Surrogate-model predictions

estimated HSE06 run on wurtzite GaN [P63mc], Sn at a site normally held by Ga immediately neighbouring F at an interstitial site (remark: shallow levels aren't counted) finished: +2/0 thermodynamic level (from VBM) = 0.12 eV
surrogate HSE06 run on β-Si3N4, complex of a strontium atom occupying a silicon site and a hydrogen interstitial finished: binding energy of the +1 complex = 1.36 eV
ML-HSE06 run on 4H-SiC [P63mc], 1NN complex of an interstitial Li atom with the Si vacancy finished: binding energy of the 0 complex = 2.43 eV
ML-predicted r2SCAN run on fcc Rh, Pt_Rh with a neighbouring V_Rh finished: diffusion barrier = 1.91 eV
ML-estimated HSE06 run on polar orthorhombic HfO2 [Pca21], B on Hf's site next to Se on O's site (remark: shallow levels aren't counted) finished: -1/-3 thermodynamic level (from VBM) = 5.56 eV
ML-estimated HSE06 run on low quartz (SiO2), Sc on Si's site next to Sn on Si's site finished: binding energy, neutral complex from neutral partners = 0.2 eV
estimated HSE06 run on hexagonal La2O3 [P-3m1], W on La's site next to a vacancy of La finished: energy gain upon W_La(-2) + v_La(-3) → W_La–v_La(-5) = -0.52 eV
surrogate HSE06 run on rhombohedral perovskite LaAlO3, nearest-neighbor pair of molybdenum in place of one lanthanum atom and a Mg_Al substitution (remark: shallow levels aren't counted) finished: transition level below conduction band (+1/0) = 2.7 eV
ML-estimated HSE06 run on beta-Ga2O3 [C2/m], Fe_Ga-Hf_Ga complex finished: binding energy at E_F = the host's own trapped hole's level = -0.34 eV
surrogate HSE06 run on AlAs [F-43m], Pd migration by the interstitial mechanism, zinc-blende, charge +2 finished: migration enthalpy = 0.87 eV
ML-predicted HSE06 run on GaAs, O_As with a neighbouring V_As carrying total charge -2, zinc-blende finished: long-range migration barrier = 2.52 eV
ML-predicted HSE06 run on 2H-AlN, carbon substituting for nitrogen next to tungsten replacing an aluminum atom (remark: shallow levels aren't counted) finished: distance of the +1/0 level below the conduction band = 2.3 eV
ML-estimated HSE06 run on α-Al2O3, nearest-neighbor pair of a Fe interstitial and a Cu_i interstitial finished: complex binding energy for total charge +5 = -1.53 eV
surrogate HSE06 run on hafnon, HfSiO4, complex of a single Br atom replacing O and the C-on-Hf substitution at nearest-neighbour separation (remark: shallow levels aren't counted) finished: ε(+2/+1) − E_V = 0.56 eV
estimated HSE06 run on bixbyite In2O3, complex of a C_O substitution and a Ca_In substitution (remark: shallow levels aren't counted) finished: E(+5/+3) − E_VBM = 2.01 eV
ML-predicted HSE06 run on zinc-blende InP, Ag_In-Ni_i pair finished: pair binding energy (Ag_In(-2) + Ni_i(0) → Ag_In–Ni_i(-2)) = 0.4 eV